Compound & Space group & Theory & Remark & Minimum phonon thermal conductivity [W m-1 K-1] \\
\hline
KPd2F5 & No. 74 & ML-r2SCAN meta-GGA & - & 0.63 \\
Ba3LaPd4 & No. 11 & ML-r2SCAN meta-GGA & probably metallic, and in good metals electrons carry most of the heat & 0.34 \\